iridium(001)/Ga-terminated Ti2GaC(0001) stack
functional: ML-r²SCAN+rVV10
remark: this method failed a lab check
work of separation (WoS): 5.07 J m⁻²

CuZn(110) on KCl(001) (rock salt structure)
functional: ML-r²SCAN+rVV10
remark: this method failed a lab check
work of separation (WoS): 0.29 J m⁻²